## orthorhombic Ca<sub>3</sub>In<sub>2</sub>As<sub>2</sub>Pb<sub>3</sub> (Cmm2)
ML-r2SCAN meta-GGA results
650 nm reflectance: 50.7 %

## La4MgAg (R-3)
ML-r2SCAN meta-GGA results
650 nm reflectance: 68.2 %

## monoclinic Ca<sub>10</sub>In<sub>3</sub>Ga<sub>2</sub>Pt<sub>6</sub>Au<sub>4</sub> (P2/m)
ML-r2SCAN meta-GGA results
650 nm reflectance: 59.2 %

## tetragonal Sr<sub>5</sub>Ru<sub>2</sub>In (I4/mcm)
ML-r2SCAN meta-GGA results
650 nm reflectance: 52.8 %

## tetragonal ScZrRuGa (P4mm)
ML-r2SCAN meta-GGA results
650 nm reflectance: 58.2 %

## monoclinic BePt<sub>2</sub>In<sub>2</sub> (C2/c)
ML-r2SCAN meta-GGA results
650 nm reflectance: 59.6 %

## orthorhombic La<sub>4</sub>SnTe<sub>2</sub>Se (Imma)
ML-r²SCAN+rVV10 results
650 nm reflectance: 30.6 %

## LaAl3Sn2 (P6/mmm)
ML-r2SCAN meta-GGA results
650 nm reflectance: 70.8 %

## Sc5Mg4Ni4 (I4/m)
ML-r2SCAN meta-GGA results
650 nm reflectance: 57.8 %

## tetragonal WNi<sub>12</sub>Sn<sub>3</sub> (P4/mmm)
ML-r2SCAN meta-GGA results
650 nm reflectance: 66.0 %

## tetragonal Pd<sub>2</sub>Au<sub>3</sub>ZnBi<sub>4</sub> (P-4m2)
ML-r²SCAN+rVV10 results
650 nm reflectance: 65.3 %

## cubic InSc<sub>2</sub>Ca (Fm-3m)
ML-r2SCAN meta-GGA results
650 nm reflectance: 54.7 %